Ca2SnSiO4Br2 (P-1), (010) surface | ML-r2SCAN+rVV10 | surface energy γ 0.44 J m⁻²
PdSnAs (P21/c), (100) surface | ML-r²SCAN | surface energy γ 0.72 J m⁻²
NiPdPtSn (P4/nmm), (1 0 0) slab | ML-r²SCAN | surface energy γ 1.45 J m⁻²
BaCuF4 (I4/mcm), (1 0 0) slab | ML-r²SCAN | surface energy γ 0.43 J m⁻²
Na2NiSr6 (Fm-3m), (3 1 1) slab | ML-r²SCAN | surface energy γ 0.34 J m⁻²
BaCu2GeS4 (P3121), (01-11) surface | ML-r²SCAN | surface energy γ 0.55 J m⁻²
Bi2IrO6 (R-3), (2-1-13) surface | ML-r²SCAN | surface energy γ 0.55 J m⁻²
BiTaO4 (Pbcn), (100) surface | ML-r2SCAN+rVV10 | surface energy γ 0.75 J m⁻²
IrNi (R-3m), (01-15) slab | ML-r²SCAN | surface energy γ 2.48 J m⁻²
Au5Rh4 (I4/mmm), (1 1 6) slab | ML-r2SCAN+rVV10 | surface energy γ 1.73 J m⁻²
Pt3Se (Cmcm), (0 0 1) slab | ML-r²SCAN | surface energy γ 0.56 J m⁻²
Bi2Cl12In3KV2 (C2), (2 0 -1) slab | ML-r²SCAN | surface energy γ 0.08 J m⁻²
Ag2Ba3Te4 (C2/m), (1 0 0) slab | ML-r2SCAN+rVV10 | surface energy γ 0.52 J m⁻²
As11In23P12Y2 (P3m1), (11-22) slab | ML-r²SCAN | surface energy γ 0.73 J m⁻²
Al10SmZn2 (Cmcm), (1 3 1) slab | ML-r²SCAN | surface energy γ 0.89 J m⁻²
Ca2LaN (P4/nmm), (0 0 1) slab | ML-r²SCAN | surface energy γ 0.46 J m⁻²
InNa26Nb7O32 (P1), (1 0 0) slab | ML-r²SCAN | surface energy γ 0.64 J m⁻²
Cu2MnSe3 (Imm2), (1 0 0) slab | ML-r²SCAN | surface energy γ 0.40 J m⁻²
MnRh4Y (I-4m2), (1 0 3) slab | ML-r²SCAN | surface energy γ 1.99 J m⁻²
Ni2Sb4ScSr4Y2 (Pnma), (1 0 1) slab | ML-r2SCAN+rVV10 | surface energy γ 0.82 J m⁻²
BePaSb (P-6m2), (11-20) slab | ML-r2SCAN+rVV10 | surface energy γ 1.60 J m⁻²
Hf5O19W3 (C2), (1 2 1) slab | ML-r2SCAN+U | surface energy γ 1.02 J m⁻²
Ba5Ge6Bi4Pt2 (P4/mmm), (101) surface | ML-r²SCAN | surface energy γ 0.47 J m⁻²
K3O5SeSnTa (P-3), (2-1-11) slab | ML-r²SCAN | surface energy γ 0.49 J m⁻²